Neither calculated nor measured, every value below is a machine-learned model's estimate of what the named method would find. Some random noise has been added.

Applied to the CoAl(110)/rhombohedral MoB2-structured MoB2(10-14) interface after the addition of N at a dose of 7.1e14 cm^-2 (remark: not checked against measurements), ML-r²SCAN gives the relaxed separation work as about 2.5 J m⁻².
The table lists the ML-HSE06 pair binding energy for neutral defects (> 0 is attractive) for a phosphorus–molybdenum defect pair (P_Si–Mo_Si) in Si (silicon) as 2.07 eV.
ML-r²SCAN predicts the minimum segregation energy (interface minus semiconductor interior, at the most favourable site) for an interface between Ti (hcp) and SiGe(100) containing the Hf interstitial (remark: an idealized interface) to be about -3.90 eV.
The work of separation (relaxed separated slabs minus the joined interface, per unit area, with the impurity on its preferred side) for Al3Sc(111) deposited over 13.2 atoms of F per square nanometre on SiO2(001) (α-cristobalite type) (remark: this method failed a lab check: a work of adhesion's change between two substrates), according to ML-r2SCAN+rVV10, is 1.39 J m⁻².
Applied to an Au interstitial adjacent to a Cr interstitial in hafnium oxide (Pca21, orthorhombic), ML-HSE06 gives the binding energy (positive if they attract) (between neutral defects) as about 3.2 eV.
The predicted association energy (energy cost of separating the pair) for neutral defects for the complex formed by S substituting for C and Co substituting for Si in zinc blende SiC, using ML-HSE06, is 3.4 eV.
In ML-r²SCAN, the relaxed film-substrate work of separation associated with the Nb(110)-on-B-type pentoxide-structured Nb2O5(111) interface carrying C impurities at 7.9e14 cm⁻² (remark: not checked against measurements) is about 1.9 J m⁻².
ML-r²SCAN | interstitial Mo at an interface site in the RhGa/Si(100) stack (remark: an idealized interface) | segregation energy (best interface site versus semiconductor bulk, negative values favour pile-up) | -2.23 eV
Question: For W on Ge's site next to interstitial Zr in diamond-cubic Ge (Fd-3m), what is the binding energy (positive if they attract) (between neutral defects) in ML-HSE06? Answer: 2.2 eV.
The short answer is that the ML-HSE06 binding energy (positive if they attract) (between neutral defects) for Br on O's site next to interstitial Fe in cubic Sc2O3 (Ia-3) is about -1.1 eV.
Applied to Sr substituting for W as a nearest neighbour of a single W vacancy in single-layer WSe2 (remark: all defects neutral), ML-HSE06 gives the pair binding energy as 1.6 eV.
ML-r²SCAN | the Al_Ge substitutional defect at the interface that Ge(100) forms with Rh (remark: an idealized interface) | segregation energy (energy change on moving the dopant from inside the semiconductor to its most stable interface site) | about -1.28 eV
Modelling CuAl2-structured W2B(101) coated with Sb(0001), with Si at 5.9 atoms per nm² at the boundary (remark: not checked against measurements) with ML-r²SCAN, one finds that the relaxed work of separation (cost per unit area of detaching the film, with the impurity on the more favourable face) is 0.5 J m⁻².
In this work, the separation energy per unit area (after relaxation, impurity kept on the side that minimizes the energy) for Sn(100) on Fe2P-structured Pd2Si(11-21) with F at a dose of 9.4e14 cm^-2 between them (remark: not checked against measurements) at the ML-r²SCAN level is 0.8 J m⁻².
Turning to an interface between V4As3 and Si(111) containing interstitial Fe (remark: an idealized interface), the ML-r²SCAN interface segregation energy (referenced to the dopant inside the semiconductor, negative if the best interface site attracts it) amounts to -2.15 eV.
Q: What is the ML-r²SCAN segregation energy (dopant energy at the best interface site minus that inside the semiconductor) for an interface between Y0.8Al0.2O1.5 and Si(100) containing a single Hf interstitial (remark: an idealized interface; a learned potential made the glass)? A: about -2.9 eV.
In this work, the E_bind (> 0 is attractive) for neutral pair from neutral constituents for a hafnium–phosphorus defect pair (Hf_i–P_Si) in zinc-blende SiGe (F-43m, ordered mixed crystal) at the ML-HSE06 level is about 0.47 eV.
The segregation energy (minimum dopant energy over interface sites minus its energy within the semiconductor) for an extra Pd atom between lattice sites where Ti2Cu3 meets Si(100) (remark: an idealized interface), according to ML-r²SCAN, is -2.09 eV.
